Output of a DFT surrogate for real and hypothetical materials (not first-principles results).

| formula | symmetry | functional | widest phonon gap [cm-1] |
|---|---|---|---|
| Rb2AgNbO4 | Fddd, No. 70 | ML-r2SCAN+rVV10 | 273 |
| CdAl2F8 | C2/c, No. 15 | ML-r2SCAN+U+rVV10 | 37 |
| Bi2CoMnO6 | C2/c, No. 15 | ML-r2SCAN+U | 9 |
| K3NaMg2SbAu3 | P-1, No. 2 | ML-r²SCAN | 25 |
| CaC3N10O2 | Cmm2, No. 35 | ML-r²SCAN | 424 |
| GaTe | P-6m2 | ML-r2SCAN+rVV10 | 47 |
| RbZnTe3 | Pnnm, No. 58 | ML-r2SCAN+rVV10 | 20 |
| SrB2Se4 | Cccm, No. 66 | ML-r2SCAN+rVV10 | 196 |
| Zn3As2 | Ia-3, No. 206 | ML-r²SCAN | 2 |
| Cs2AgNbS4 | Fddd, No. 70 | ML-r2SCAN+rVV10 | 133 |
| NbMnGe | P-62m, No. 189 | ML-r²SCAN | 3 |
| Ag2Te2O5 | P21/c | ML-r2SCAN+rVV10 | 47 |
| SrNdGaO4 | I4mm | ML-r2SCAN+rVV10 | 12 |
| Lu2CBr2 | R-3m, No. 166 | ML-r2SCAN+rVV10 | 87 |
| Sr3MnSb2O6 | P-3m1, No. 164 | ML-r2SCAN+U | 45 |
| In2Ga3SeF15 | P6_3/mmc, No. 194 | ML-r2SCAN+rVV10 | 35 |
| Ca4CoGe3B7 | C2/m, No. 12 | ML-r²SCAN | 156 |
| Sr3TmRu2O9 | P6_3/mmc, No. 194 | ML-r²SCAN | 61 |
| Zr6Al14Ru7Au2 | Pm-3m, No. 221 | ML-r²SCAN | 20 |
| MnNiSb | F-43m | ML-r²SCAN | 8 |
| CoTeSn | F-43m, No. 216 | ML-r²SCAN | 10 |
| Ca4Sn2H2Br6O5 | P2_1, No. 4 | ML-r2SCAN+rVV10 | 2363 |
| NiBr2 | R-3m, No. 166 | ML-r2SCAN+U+rVV10 | 7 |
| LaIrF6 | Fm-3m, No. 225 | ML-r²SCAN | 138 |